Estimates for ideal, clean interfaces

RuAl(110)/PtP$_2$(110) by surrogate r2SCAN+rVV10 (remark: this method failed a lab check: work of separation) -> work of separation 3.6 J/m²
orthorhombic Zr3AlN(021)/tetragonal K2PtCl4(001) by surrogate r2SCAN+rVV10 (remark: this method failed a lab check: work of separation) -> work of separation 1.4 J/m²
Sn(110)/ThN(111) by surrogate r2SCAN+rVV10 -> work of separation 2.4 J/m²
LaGa$_2$(0001)/NiSb(10-11) by surrogate r2SCAN+rVV10 -> work of separation 2.7 J/m²
BaMoO$_3$(100)/ZrTe$_3$(001) by surrogate r2SCAN+rVV10 -> work of separation 1.2 J/m²
Ta$_2$Si(112)/HfGeO$_4$(103) by surrogate r2SCAN+rVV10 (remark: this method failed a lab check: work of separation) -> work of separation 3.3 J/m²
CaMg$_2$As$_2$(0001)/Sn$_2$S$_3$(001) by surrogate r2SCAN+rVV10 -> work of separation 0.5 J/m²
Ca(001) on MoC(10−11) (tungsten carbide structure) by surrogate r2SCAN+rVV10 (remark: this method has passed no lab check, and failed one on pairs that react) -> work of separation 2.4 J/m²